ML estimates (not calculations):

VAuSr₂O₆ (P2₁/c, #14), (111) facet, from the bulk band edges; ML-DFT-HSE06; ionization potential: 7.2 eV
VCu₂AgTe₄ (P4̄2m, #111); ML-DFT-r2SCAN; high-frequency dielectric constant ε_∞ (r2SCAN): 9
YVO₄(110) covered by Os(0001); ML-r2SCAN+rVV10 with HSE06 band edges; electron injection barrier: 0.6 eV
Si₂BC₂P (Cmc2₁, #36), (310) facet; ML-DFT-r2SCAN; ionization potential: 5.4 eV